Estimates from a network trained on simulations (not simulated directly)

Si3Al4 [P6_3/m, No. 176] by ML-DFT (r2SCAN) (remark: without LO-TO splitting) => highest-frequency Γ mode without LO–TO splitting 434 cm-1
spinel AlV2O4 [Fd-3m, No. 227] by ML-r²SCAN+U (remark: without LO-TO splitting) => highest-frequency Γ mode without LO–TO splitting 733 cm-1
MgCd7In4Mo4O24 [I4/mmm, No. 139] by ML-r²SCAN+U (remark: without LO-TO splitting) => highest-frequency Γ mode without LO–TO splitting 798 cm-1
HgIn4Sb4Te [R3m] by ML-r²SCAN+rVV10 (remark: without LO-TO splitting) => highest-frequency Γ mode without LO–TO splitting 184 cm-1
NaLi9Mg4P6 [R-3m] by ML-DFT (r2SCAN) (remark: without LO-TO splitting) => highest-frequency Γ mode without LO–TO splitting 453 cm-1
LiSrP [Pnma, No. 62] by ML-DFT (r2SCAN) (remark: without LO-TO splitting) => highest-frequency Γ mode without LO–TO splitting 380 cm-1
Sb4Te3S3 [Cm, No. 8] by ML-r²SCAN+rVV10 (remark: without LO-TO splitting) => highest-frequency Γ mode without LO–TO splitting 259 cm-1
Y5Sc2In5N12 [I4/mmm, No. 139] by ML-r²SCAN+rVV10 (remark: without LO-TO splitting) => highest-frequency Γ mode without LO–TO splitting 660 cm-1
CaSnIrO6 [P-31c] by ML-DFT (r2SCAN) (remark: without LO-TO splitting) => highest-frequency Γ mode without LO–TO splitting 702 cm-1
Ca6Ta3Al2V4O22 [P21/m] by ML-r²SCAN+U (remark: without LO-TO splitting) => highest-frequency Γ mode without LO–TO splitting 850 cm-1
V4CoO8 [C2/m, No. 12] by ML-hybrid DFT (HSE06) (remark: without LO-TO splitting) => highest-frequency Γ mode without LO–TO splitting 729 cm-1
SrCaMnHfO6 [Pc, No. 7] by ML-r²SCAN+U (remark: without LO-TO splitting) => highest-frequency Γ mode without LO–TO splitting 802 cm-1
Pr2B4O8ICl [P-1, No. 2] by ML-DFT (r2SCAN) (remark: without LO-TO splitting) => highest-frequency Γ mode without LO–TO splitting 1530 cm-1
Tc23Al6 [Fm-3m, No. 225] by ML-DFT (r2SCAN) (remark: without LO-TO splitting) => highest-frequency Γ mode without LO–TO splitting 340 cm-1
Y3ZnGaS7 [P6_3, No. 173] by ML-DFT (r2SCAN) (remark: without LO-TO splitting) => highest-frequency Γ mode without LO–TO splitting 403 cm-1
YbOCl [P4/nmm, No. 129] by ML-r²SCAN+rVV10 (remark: without LO-TO splitting) => highest-frequency Γ mode without LO–TO splitting 528 cm-1